Sr4HfAl17Ag2 in I-4m2 / ML-DFT-r2SCAN / crystal binding energy relative to isolated atoms 3.55 eV/atom
NiCr6Mg2 in Ima2 / ML-DFT-r2SCAN / crystal binding energy relative to isolated atoms 3.15 eV/atom
AlSi2CO6 in P-1 / ML-r²SCAN+rVV10 / crystal binding energy relative to isolated atoms 6.39 eV/atom
Zr8Ge2C7 in P-3m1 / ML-DFT-r2SCAN / crystal binding energy relative to isolated atoms 7.21 eV/atom